Surrogate-model predictions

{"compound": "K3Sb(10-10) covered by Ti2N(210)", "method": "ML-predicted r2SCAN+rVV10", "remark": "this method failed a lab check: work of separation", "work per unit area to separate the interface into two free surfaces [J m-2]": 1}
{"compound": "IrGe4(10-10) covered by Ta(100)", "method": "ML-predicted r2SCAN+rVV10", "work per unit area to separate the interface into two free surfaces [J m-2]": 3.9}
{"compound": "Fd-3m Pd13Te3(100) on Im-3m Nb(100)", "method": "ML-predicted r2SCAN+rVV10", "work per unit area to separate the interface into two free surfaces [J m-2]": 5.1}
{"compound": "NaRhO2(10-14) covered by Ge2Sb2Te5(0001)", "method": "ML-predicted r2SCAN+rVV10", "work per unit area to separate the interface into two free surfaces [J m-2]": 0.7}
{"compound": "VIr3(100) covered by Zr3Ge(100)", "method": "ML-predicted r2SCAN+rVV10", "work per unit area to separate the interface into two free surfaces [J m-2]": 5}
{"compound": "CdO(100) covered by Hf(10-10)", "method": "ML-predicted r2SCAN+rVV10", "remark": "this method failed a lab check: work of separation", "work per unit area to separate the interface into two free surfaces [J m-2]": 3.1}
{"compound": "P63/mmc Cr2AlC(10-10) on P63/mcm Y5Si3(10-10)", "method": "ML-predicted r2SCAN+rVV10", "work per unit area to separate the interface into two free surfaces [J m-2]": 2.2}
{"compound": "hexagonal Si3N4(11-20) covered by TiO2(110) [P4_2/mnm]", "method": "ML-predicted r2SCAN+rVV10", "work per unit area to separate the interface into two free surfaces [J m-2]": 2.2}
{"compound": "ZrSiSe(001) covered by Ru(10-11)", "method": "ML-predicted r2SCAN+rVV10", "work per unit area to separate the interface into two free surfaces [J m-2]": 2}
{"compound": "Si(111) covered by PrNbO4(22-1)", "method": "ML-predicted r2SCAN+rVV10", "work per unit area to separate the interface into two free surfaces [J m-2]": 1.7}
{"compound": "IrAs3(110) covered by TeO2(110)", "method": "ML-predicted r2SCAN+rVV10", "work per unit area to separate the interface into two free surfaces [J m-2]": 1.1}
{"compound": "K2PdCl6(111) covered by SnSe2(0001)", "method": "ML-predicted r2SCAN+rVV10", "work per unit area to separate the interface into two free surfaces [J m-2]": 0.2}
{"compound": "WSi2(101) covered by NbB2(10-11)", "method": "ML-predicted r2SCAN+rVV10", "work per unit area to separate the interface into two free surfaces [J m-2]": 3.7}
{"compound": "Cr(110) on ScN(001) (rock salt structure)", "method": "ML-predicted r2SCAN+rVV10", "remark": "this method failed its lab check", "reversible work per unit area to separate the interface into two free surfaces [J m-2]": 2}
{"compound": "Ca(001) on Mo-ended Mo3Si(001) (A15 structure)", "method": "ML-predicted r2SCAN+rVV10", "remark": "this method has passed no lab check, and failed one on pairs that react", "reversible work per unit area to separate the interface into two free surfaces [J m-2]": 2.1}
{"compound": "Be(0001)/baddeleyite-type ZrO2(−111) stack", "method": "ML-predicted r2SCAN+rVV10", "remark": "this method failed a lab check: a work of adhesion's change between two substrates", "reversible work per unit area to separate the interface into two free surfaces [J m-2]": 1.2}